Output of a DFT surrogate.

junction between AlSb and In0.4375Ga0.5625Sb, strained to GaSb (001) by ML-HSE06 + spin-orbit coupling (remark: this method failed a lab check) => valence-band edge of AlSb above that of In0.4375Ga0.5625Sb -0.6 eV
junction between Al0.9375Ga0.0625As and Hg0.1875Zn0.4375Mg0.375Se, strained to InP (001) by ML-HSE06 + spin-orbit coupling (remark: this method failed a lab check) => conduction-band edge of Hg0.1875Zn0.4375Mg0.375Se above that of Al0.9375Ga0.0625As -0.4 eV
SrMgAs3O2N5 (P21/c) by ML-DFT (r2SCAN) => electron effective mass m* 0.4 m_0
Th3Ti4Nb2B6 (P-1), neutral B vacancy defect, under boron-rich conditions by ML-DFT (r2SCAN) => E_form 2.6 eV
La4BiO4Sb (Cmmm) by ML-DFT (r2SCAN) => predicted band gap 0.8 eV
amorphous Zn62Zr31Si7 oxide by ML-DFT (r2SCAN) (remark: a learned potential made the glass) => total dielectric constant (electronic + ionic) 16
In (101) deposited on SrO (110) (rock salt structure) by ML-r²SCAN+rVV10 (remark: this method failed a lab check) => work of separation 1.3 J/m2
Ra7Sr7Al4Se18 (P-1), neutral Se vacancy, Se-rich by ML-r²SCAN+rVV10 => E_form 4.3 eV
amorphous Mo oxynitride with 82% N by ML-r²SCAN with HSE06's shift (remark: a learned potential made the glass; this method failed a lab check) => predicted E_g (Tauc) 2.6 eV
Zn6Ga2Rh9Au6(110) surface (P-43m) by ML-DFT (PBEsol) => work function 4.9 eV
Ag3Bi2PtRh12 (I4/mmm) by ML-DFT (r2SCAN) => formation energy per atom 0.1 eV per atom
SnO (001) (P4/nmm)/AlGaN2 (100) (Pmc21) [wurtzite (11-20)] interface by ML-r²SCAN+rVV10 (remark: this method failed a lab check) => work of separation 0.7 J/m2
amorphous Hf17.8Zr12.5Ta2.6O67.1 by ML-r²SCAN+rVV10 (remark: a learned potential made the glass) => per-atom formation energy -3.6 eV per atom
BaMg2As2 (10-11) (P-3m1)/InSe (0001) (R3m) interface by ML-r²SCAN+rVV10 (remark: this method failed a lab check) => work of separation 0.3 J/m2
largely disordered Zr3Sb on amorphous ZrO2 by ML-DFT (r2SCAN) (remark: a learned potential made the glass) => unrelaxed W_sep 3.6 J/m2
Sr2CuSb2(10-1) surface (C2/m) by ML-DFT (r2SCAN) => work function 3.3 eV
HfSnO4 (P-1) by ML-DFT (r2SCAN) => mean linear CTE at 300 K 5 ppm/°C
Zn3BeO4 (I-42m), migration of the O vacancy, ion charge: -2, path: the easiest by ML-r²SCAN on a learned potential's paths => migration barrier 1.6 eV
amorphous FeCrB (atomic ratio Fe:Cr:B = 75:13:12) by ML-DFT (r2SCAN) (remark: a learned potential made the glass) => dens. 7.3 g/cm³
amorphous Si27.3Al6.2Y1O65.5 by ML-DFT (r2SCAN) (remark: a learned potential made the glass) => total dielectric constant (electronic + ionic) 4.5
STa2O6(201) surface (C2/m), from the bulk band edges by ML-DFT (r2SCAN) => ionization potential 6.9 eV
Y2ScInTe6 (Cmc21) by ML-DFT (r2SCAN) => isotopically pure average lattice thermal conductivity at 300 K (r2SCAN, BTE) 1.5 W/m·K
SrTiO3 (100) (Pm-3m) with a Si2N2O (010) (Cmc21) overlayer, fit 2 by ML-r²SCAN+rVV10 with HSE06 band edges => valence-band edge of Si2N2O above that of SrTiO3 0.7 eV
YRh3Ga2 (P6/mmm) by ML-DFT (r2SCAN) => ω_p 5.3 eV